Surrogate-model predictions

bixbyite In2O3 (Ia-3), Si on O's site next to Zn on In's site by ML-predicted HSE06 -> reaction energy gain for Si_O(+6) + Zn_In(-1) → Si_O–Zn_In(+5) 3.95 eV
wurtzite GaN, Mo_Ga-Y_Ga pair by ML-estimated HSE06 -> binding energy (positive if they attract) (Mo_Ga(+1) + Y_Ga(0) → Mo_Ga–Y_Ga(+1)) 0.18 eV
4H-SiC (P63mc), first-neighbour pair formed by Sc on the Si sublattice and an interstitial Si atom by ML-HSE06 -> binding energy (attraction positive) for Sc_Si(-1) + Si_i(0) → Sc_Si–Si_i(-1) 0.79 eV
alpha-Al2O3, Cl on O's site next to P on Al's site by ML-predicted HSE06 -> binding energy (attraction positive) for Cl_O(-1) + P_Al(-4) → Cl_O–P_Al(-5) 2.82 eV
silicon, Fe atom at an interstitial site paired with a Si_i interstitial by estimated HSE06 -> equilibrium binding energy at the conduction band's bottom 1.55 eV
rutile SnO2, Cd occupying one Sn site and the Ga-on-Sn substitution side by side by estimated HSE06 -> binding energy associated with Cd_Sn(-1) + Ga_Sn(-1) → Cd_Sn–Ga_Sn(-2) 0.1 eV
monoclinic ZrO2, carbon replacing an oxygen atom next to iron replacing a zirconium atom by ML-predicted HSE06 -> fixed-charge binding energy (q = +4) 3.14 eV
InGaZnO4 (P2/m), Na on In's site next to W on In's site, an ordered alloy by estimated HSE06 -> binding energy (positive if they attract) (Na_In(-2) + W_In(+2) → Na_In–W_In(0)) 1.63 eV
bulk 2H-MoS2, Mn_i interstitial beside a W_Mo substitution by estimated HSE06 -> binding energy at E_F = the valence band's top 0.02 eV
rhombohedral LaAlO3 (R-3c), complex of P in place of one O atom and substitutional Ti on the La sublattice by estimated HSE06 -> defect-pair binding energy for P_O(-1) + Ti_La(+1) → P_O–Ti_La(0) 1.34 eV
α-quartz SiO2 (P3221), Ba_Si-V_O pair by surrogate HSE06 -> Fermi-level-dependent binding energy at the conduction band's bottom 1.42 eV
MgO (Fm-3m), Sc on Mg's site next to interstitial Li by ML-estimated HSE06 -> binding energy (Fermi level at the valence band's top) -0.49 eV
wurtzite ZnO, As on O's site next to a vacancy of O by ML-estimated HSE06 -> energy released by the reaction As_O(0) + v_O(+2) → As_O–v_O(+2) 0.6 eV
Hf0.5Zr0.5O2 in hafnia's polar orthorhombic form, with Hf and Zr in alternate (001) planes, carbon at a zirconium site next to a tantalum atom occupying a hafnium site by surrogate HSE06 -> binding energy when E_F lies at mid-gap 0.59 eV
orthorhombic Si2N2O, In_Si-V_O pair by surrogate HSE06 -> complex binding energy with E_F at mid-gap 1.3 eV
zinc-blende GaP, single Cd atom replacing Ga immediately neighbouring a single Zr atom replacing Ga by ML-estimated HSE06 -> reaction energy gain for Cd_Ga(-1) + Zr_Ga(+1) → Cd_Ga–Zr_Ga(0) 0.44 eV
wurtzite AlN (P63mc), K on Al's site next to interstitial N by surrogate HSE06 -> binding energy at E_F = the conduction band's bottom -1.67 eV
zinc-blende AlAs, Te-on-As substitution and substitutional Nb on the Al site on neighbouring sites by surrogate HSE06 -> binding energy with the Fermi level at the conduction band's bottom 0.78 eV
diamond-cubic Ge (Fd-3m), interstitial N beside an In_Ge substitution by ML-estimated HSE06 -> E_B (neutral) 1.02 eV
β-Si3N4, nearest-neighbour configuration of the P_Si substitutional defect and Ga occupying one Si site by surrogate HSE06 -> binding energy of the pair in charge state 0 0.75 eV
m-HfO2, P replacing an O atom beside an I atom occupying an O site by ML-predicted HSE06 -> binding energy (positive if they attract) (between neutral defects) 3.77 eV
zinc-blende ZnSe, one Sc atom in place of a host Zn atom as a nearest neighbour of N occupying one Se site by ML-HSE06 -> charge-neutral pair binding energy 3.19 eV
rutile GeO2, interstitial F next to interstitial K by ML-predicted HSE06 -> pair binding energy (F_i(+1) + K_i(+1) → F_i–K_i(+2)) 0.04 eV
C-type Y2O3, 1NN complex of As on the Y sublattice with the Na-on-Y substitution by ML-HSE06 -> energy released by the reaction As_Y(+2) + Na_Y(-2) → As_Y–Na_Y(0) 1.33 eV
α-SnO, nearest-neighbour configuration of the Ge-on-Sn substitution and Mo at a site normally held by Sn by ML-HSE06 -> neutral complex dissociation energy -0.06 eV
zinc-blende InP, nitrogen interstitial beside a V_P vacancy by ML-estimated HSE06 -> binding energy, neutral complex from neutral partners 2.43 eV
In0.5Ga0.5As, with In and Ga in alternate (001) planes (the real alloy is mostly random), B on In's site next to F on As's site by ML-HSE06 -> pair binding energy at total charge +2 0.41 eV
ZrSiO4 (I41/amd), Li on Si's site next to interstitial Cu by surrogate HSE06 -> binding energy in the neutral charge state 7.47 eV
tetragonal SrTiO3, Zn occupying one Sr site in the first coordination shell of substitutional W on the Sr site by ML-estimated HSE06 -> binding energy of the +2 complex 0.3 eV
hexagonal La2O3, Hf_La-Hf_La complex by estimated HSE06 -> binding energy (positive if they attract) (Hf_La(-1) + Hf_La(-1) → Hf_La–Hf_La(-2)) 0.34 eV
beta-Ga2O3, complex of Fe at a site normally held by Ga and an interstitial Co atom at nearest-neighbour separation by ML-estimated HSE06 -> neutral binding energy 1.14 eV
hafnon, HfSiO4, substitutional germanium on the hafnium sublattice next to a zirconium atom occupying a hafnium site by ML-estimated HSE06 -> binding energy with pair and constituents neutral -0.02 eV